- Sn-Ru-Rh compound Sn₃RuRh₂ [Immm], (0 0 1) surface plane: ML-RPBE adsorption energy of O by RPBE 1.05 eV
- Td-WTe₂ contact to monolayer PdSe₂: ML-r2SCAN+rVV10 unrelaxed work of separation 0.28 J/m²
- Y-Sn compound YSn [Pnma]: ML-r2SCAN energy of formation -0.84 eV/atom
- Sc₀.₇B₀.₃O₀.₉₁N₀.₃₉ gate dielectric on Ge₇Sn: ML-r2SCAN with hybrid band edges (remark: a learned potential made the glass; this method failed a lab check) electron barrier 2.90 eV
- amorphous As7Ga93: ML-r2SCAN with HSE06's shift (remark: a learned potential made the glass; this method failed a lab check) estimated Tauc gap 1.06 eV
- rubidium cobalt sulfide (RbCo₅S₈) [C2/m], Fe_Co: ML-r2SCAN+rVV10 with HSE06 band edges (remark: further charges may be stable) transition level above valence band (0/-1) 0.94 eV
- ZnMoO4 [Cmcm], H on O's site, in the growth that favours it most: ML-r2SCAN with HSE06 band edges (remark: further charges may be stable) formation energy with Fermi level in mid gap 1.18 eV
- Li16NiAl8B7O32 [C2]: ML-HSE06 estimated band gap 2.71 eV